* La4Bi2SbN2 in C2/m, No. 12: ML-r2SCAN+rVV10 R(650 nm) 37.6 %
* silver tin phosphide Ag4SnP10 in R3m, No. 160: ML-DFT (r2SCAN) R(650 nm) 38.5 %
* intermetallic TiPt4Zn3 in I4/mmm, No. 139: ML-DFT (r2SCAN) R(650 nm) 56.4 %
* Sc2VZn3GaPt2 in P-4m2: ML-DFT (r2SCAN) R(650 nm) 57.3 %
* Ti4WCo5 in P4/mmm: ML-DFT (r2SCAN) R(650 nm) 48.6 %
* Na4La3Ga9Pd2 in R-3m: ML-DFT (r2SCAN) R(650 nm) 58.4 %
* barium hafnium iridium oxide Ba2HfIrO6 in P-3m1, No. 164: ML-DFT (r2SCAN) R(650 nm) 13.2 %
* Sr2In9Ge9Ir4 in C2/c: ML-DFT (r2SCAN) R(650 nm) 56.3 %
* Nb6InSiSn2W6 in R3: ML-DFT (r2SCAN) R(650 nm) 56.0 %
* Sr2PdPt3Sn4 in P-4m2: ML-DFT (r2SCAN) R(650 nm) 66.5 %
* VAl2 in Pnma: ML-DFT (r2SCAN) R(650 nm) 52.8 %
* rhodium tin germanide Rh2SnGe in P21/c, No. 14: ML-DFT (r2SCAN) R(650 nm) 50.7 %
* intermetallic HfAl3 in Pm-3m, No. 221: ML-DFT (r2SCAN) R(650 nm) 53.3 %
* intermetallic Hf2Au2Ga in Cmmm, No. 65: ML-DFT (r2SCAN) R(650 nm) 53.1 %
* intermetallic SrRhAl6 in P4/mmm, No. 123: ML-DFT (r2SCAN) R(650 nm) 52.9 %
* intermetallic LaZr7Ag16Pd8 in R32, No. 155: ML-DFT (r2SCAN) R(650 nm) 53.4 %
* Nb5Fe3 in P4/mmm: ML-DFT (r2SCAN) R(650 nm) 61.8 %
* intermetallic RuRh2MgGa4 in R-3m, No. 166: ML-DFT (r2SCAN) R(650 nm) 53.5 %
* intermetallic Ni2AuGa2 in P4/mbm, No. 127: ML-DFT (r2SCAN) R(650 nm) 52.7 %
* CrPt4PdSn2 in R-3m: ML-DFT (r2SCAN) R(650 nm) 56.0 %
* intermetallic Ca3Rh2Ag in P4/mmm, No. 123: ML-DFT (r2SCAN) R(650 nm) 70.3 %
* CoO5 in I4/mcm: ML-DFT (r2SCAN) R(650 nm) 22.6 %
* manganese nickel phosphide Mn2Ni12P7 in P-6, No. 174: ML-DFT (r2SCAN) R(650 nm) 52.0 %
* intermetallic Ti2RhCu6 in C2/m, No. 12: ML-DFT (r2SCAN) R(650 nm) 55.6 %
* CaIr6Sn3Si in P-6m2: ML-DFT (r2SCAN) R(650 nm) 52.1 %
* strontium calcium gold silicide SrCaAu2Si2 in P-3m1, No. 164: ML-DFT (r2SCAN) R(650 nm) 58.2 %
* intermetallic SrSc6Bi5 in P4/mmm, No. 123: ML-r2SCAN+rVV10 R(650 nm) 42.2 %
* intermetallic Y12AlGa in Ima2, No. 46: ML-DFT (r2SCAN) R(650 nm) 55.3 %
* Y2HfAuAl4 in Amm2: ML-DFT (r2SCAN) R(650 nm) 54.4 %
* VRhTiZn in P4mm: ML-DFT (r2SCAN) R(650 nm) 57.1 %
* Ti4O in Fdd2: ML-DFT (r2SCAN) R(650 nm) 56.7 %
* Y8Si3BiTe4 in R-3m, No. 166: ML-r2SCAN+rVV10 R(650 nm) 40.2 %